Rh2Ni3Br2O11 in P-1, absolute temperature 300 K | ML-r2SCAN+U | monoisotopic lattice thermal conductivity 6.0 W/mK
Sn2Ag6Ca in R-3m | ML-r2SCAN | formation energy from the elements -0.12 eV/atom